{"formula": "amorphous As28Sb6Te51S15", "xc": "ML-HSE", "remark": "a learned potential made the glass", "predicted band gap (tail states excluded) [eV]": 1.45}
{"formula": "La2Ta6Al8Co4Ni", "sg": "P21", "xc": "ML-r²SCAN", "E_f [eV/atom]": -0.37}
{"formula": "BiCd₃O₈Sr₂", "sg": "P4/mmm, tetragonal", "xc": "ML-HSE", "predicted E_gap [eV]": 0.00}
{"formula": "amorphous germanium-silicon-selenium (29 at.% Ge, 7 at.% Si and 64 at.% Se)", "xc": "ML-r2SCAN+D3", "remark": "a learned potential made the glass", "predicted band gap (tail states excluded) [eV]": 1.69}